Surrogate-model predictions

4H-SiC, Sc_Si-Fe_i pair | ML-HSE06 | binding energy for E_F pinned at the valence band's top: 1.07 eV
2H-MoS2 in P63/mmc, complex of a Nb_Mo substitution and a Sr atom occupying a Mo site | ML-estimated HSE06 | neutral-state association energy: 0.46 eV
wurtzite GaN, one La atom in place of a host Ga atom with a single Cd atom replacing Ga as its nearest neighbour | ML-HSE06 | binding energy at E_F = mid-gap: 0.03 eV
diamond-cubic Ge, Sb replacing a Ge atom paired with Ti replacing a Ge atom | ML-HSE06 | binding energy for all-neutral constituents: 0.13 eV
wurtzite ZnO in P63mc, Al_Zn-Be_Zn pair | surrogate HSE06 | binding energy of the neutral pair: -0.02 eV
α-quartz SiO2, C_Si-C_i pair | estimated HSE06 | binding energy of the complex formed via C_Si(0) + C_i(+2) → C_Si–C_i(+2): 2.91 eV
θ-Al2O3, complex of substitutional As on the Al sublattice and an extra, interstitial H atom | estimated HSE06 | fixed-charge binding energy (q = +1): 0.88 eV
zinc-blende GaP, Hf in place of one Ga atom paired with substitutional Ti on the Ga sublattice | ML-predicted HSE06 | complex binding energy, Hf_Ga(+1) + Ti_Ga(-1) → Hf_Ga–Ti_Ga(0): 0.52 eV
bixbyite In2O3 in Ia-3, interstitial F atom and a single Na atom replacing In side by side | ML-estimated HSE06 | reaction energy gain for Na_In(-2) + F_i(-1) → Na_In–F_i(-3): -0.39 eV
hafnon (HfSiO4), complex of the N_O substitutional defect and Sr occupying one Hf site at nearest-neighbour separation | ML-HSE06 | energy released by the reaction N_O(-1) + Sr_Hf(-2) → N_O–Sr_Hf(-3): -1.18 eV
bixbyite Y2O3, magnesium replacing an yttrium atom next to nitrogen in place of one oxygen atom | ML-predicted HSE06 | charge-conserving binding energy for Mg_Y(0) + N_O(+4) → Mg_Y–N_O(+4): 1.93 eV
monoclinic ZrO2, nearest-neighbour configuration of Ca occupying one Zr site and Be on the Zr sublattice | ML-estimated HSE06 | binding energy associated with Be_Zr(+1) + Ca_Zr(0) → Be_Zr–Ca_Zr(+1): 1.48 eV
cubic diamond (C), nearest-neighbor pair of substitutional Br on the C sublattice and an As_C substitution | ML-HSE06 | equilibrium binding energy at mid-gap: -0.21 eV
zinc-blende ZnSe, W occupying one Zn site and Zr occupying one Zn site side by side | ML-predicted HSE06 | energy gain upon W_Zn(+2) + Zr_Zn(+2) → W_Zn–Zr_Zn(+4): -1.21 eV
wurtzite AlN in P63mc, Nb_Al-Ti_Al complex | ML-HSE06 | binding energy (positive if they attract) (Nb_Al(0) + Ti_Al(-1) → Nb_Al–Ti_Al(-1)): 0.83 eV
MgO in Fm-3m, Mn on Mg's site next to Ti on Mg's site | ML-HSE06 | binding energy (positive if they attract) (Fermi level at mid-gap): 0.25 eV